Neural-network predictions for materials that may not exist (not first-principles results)

When V2Bi2Sb2Au5 (space group P3m1, no. 156) is calculated with ML-r²SCAN+rVV10, the modulus of rigidity is 21.9 GPa. When Ba4Al3In intermetallic (space group P4/mmm, no. 123) is calculated with ML-DFT (r2SCAN), the E_form is -0.24 eV atom⁻¹. When the lanthanum niobium gold silicide LaNbAu2Si2 (space group P-3m1, no. 164) is calculated with ML-DFT (r2SCAN), the modulus of rigidity is 60 GPa. We ran ML-r²SCAN on a learned potential's paths on Sc_i diffusion in Sc5Sb4As (space group I4/mmm, no. 139) (path: the easiest) and found that its migration energy barrier is 0.99 eV. When InGe2NbO8 (space group I-4m2) is calculated with ML-DFT (r2SCAN), the ion-clamped dielectric constant (r²SCAN) is 4.52. We ran ML-DFT (r2SCAN) on Ca4PdBi3 (space group Pmm2) and found that its resistivity ρ at 300 K is 87 micro-ohm cm. When Ru(0001) on Y2Si2O7(111) (thortveitite structure) is calculated with ML-r²SCAN+rVV10 (remark: this method failed a lab check), the ideal work of separation is 1.17 J/m^2. When an O interstitial (O_i) in tungsten(VI) oxide (space group Pm, no. 6) is calculated with ML-hybrid DFT (HSE06) (remark: further charges may be stable), the trap level Et − Ev (0/+) is 1.65 eV. When Ti6NbZn3Ga6Al12 (space group R-3, no. 148) is calculated with ML-DFT (r2SCAN), the E_form is -0.36 eV atom⁻¹. We ran ML-DD-RSH-CAM on Cr on Cu's site in CuBSe2 (space group Pna21) (remark: further charges may be stable) and found that its trap level Et − Ev (0/+) is 1.05 eV. We ran ML-r²SCAN+rVV10 on AgMg(110) on B-ended YB2(0001) (aluminium diboride structure) (remark: this method failed a lab check) and found that its ideal work of separation is 3.42 J/m^2. When the ZnO(10-10)/Co interface is calculated with ML-r²SCAN with HSE06 band edges (remark: this method failed a lab check), the n-SBH is 0.16 eV. When CdCo2(AsO4)2 (space group P-1) is calculated with ML-hybrid DFT (HSE06), the optical dielectric constant is 3.35. We ran an ML model of a learned potential on amorphous As23Ge17Al13Te37S10 and found that its mass density is 4.70 g/cc. We ran ML-DFT (r2SCAN) on the (10-1) face of barium calcium oxide Ba5CaO6 (space group C2/m, no. 12) (from the bulk band edges) and found that its E_vac − E_VBM is 3.27 eV. We ran ML-RPBE on the (10-10) face of Sr3FeRe2Ta9 intermetallic (space group P63/mmc, no. 194) and found that its RPBE-calculated carbon adsorption energy ΔE_C* is 1.23 eV. We ran ML-DFT (r2SCAN) on a Cu3Hf gate on ZrO2 (remark: a learned potential made the glass) and found that its work of separation W_sep without relaxation is 2.49 J/m^2. We ran ML-r²SCAN with hybrid band edges on a Ti0.5Zr0.5O1.71N0.19/Ge stack (remark: a learned potential made the glass; this method failed a lab check) and found that its electron injection barrier is 1.26 eV. We ran ML-hybrid DFT (HSE06) on Ni2C7O16 (space group P-4b2, no. 117) and found that its optical dielectric constant is 2.46. We ran ML-r²SCAN with HSE06 band edges on a Pd interstitial (Pd_i) in palladium(II) selenide (space group P42/mbc, no. 135) (under the most favorable growth conditions for the defect) (remark: further charges may be stable) and found that its defect formation enthalpy with the Fermi energy at midgap is 0.91 eV. We ran ML-r²SCAN+rVV10 on NbZn2Ga2AuSe3S3 (space group P1, no. 1) and found that its mean κ_lat at 300 K with no phonon–isotope scattering (r2SCAN phonon BTE) is 1.30 W/m-K. We ran ML-DFT (r2SCAN) on VHg6SbTe8 (space group Cmc21, no. 36) (remark: without LO-TO splitting) and found that its highest phonon wavenumber at q = 0 (without LO–TO splitting) is 238 cm⁻¹. When a hexagonal Zr(0001) contact to rhombohedral Bi2Te3(0001) is calculated with ML-r²SCAN+rVV10 with HSE06 band edges (remark: this method failed a lab check), the n-SBH is -0.60 eV. We ran ML-r²SCAN+rVV10 on C6H11ClNO2Rh(010) (space group P-1, no. 2) (from the bulk band edges) and found that its E_vac − E_VBM is 5.08 eV. We ran ML-r²SCAN+D4 on Ga2Ge2As (space group I41/amd, no. 141) and found that its E_form is -0.12 eV atom⁻¹. We ran ML-DFT (r2SCAN) on amorphous Ge61Se39 (remark: a learned potential made the glass) and found that its dielectric constant κ (static) is 21.4. When La2Y2In3Ag intermetallic (space group P4/mmm, no. 123) is calculated with ML-DFT (r2SCAN), the estimated VBM–CBM gap is 0.00 eV. When the GaSb/In0.375Al0.625As0.6875P0.3125 interface on GaSb(001) is calculated with ML-HSE06 + spin-orbit coupling (remark: this method failed a lab check), the Ev(GaSb) - Ev(In0.375Al0.625As0.6875P0.3125) is 0.75 eV. When Rb3Al6H3Pb4O18 (space group R-3m) is calculated with ML-DFT (r2SCAN) (remark: without LO-TO splitting), the highest phonon wavenumber at q = 0 (without LO–TO splitting) is 3068 cm⁻¹. When the (010) face of silver selenide AgSe5 (space group Cc, no. 9) is calculated with ML-r²SCAN+rVV10, the surface energy per unit area is 0.26 J/m^2. We ran ML-r²SCAN+rVV10 on beryllium bromide (space group Ibam, no. 72) and found that its compression modulus is 12.0 GPa. When interstitial H in Se (space group P3121) is calculated with ML-r²SCAN+rVV10 with HSE06 band edges (remark: further charges may be stable), the trap level Et − Ev (0/+) is 0.66 eV.